Machine-learning estimates, not calculations

With ML-estimated hybrid DFT (HSE06), we obtain for a complex of a sodium interstitial and an oxygen-site vacancy in monoclinic HfO$_2$ (No. 14) (remark: shallow levels aren't counted) a (3+/+) transition level below the conduction band of 2.25 eV.